{"compound": "orthorhombic RhVO₄", "space_group": "Cmm2", "method": "ML-r2SCAN+U", "bulk modulus B [GPa]": 230}
{"compound": "Mg6Be6Si3Ge3As16", "space_group": "P21/c", "method": "ML-r2SCAN+rVV10", "bulk modulus B [GPa]": 69}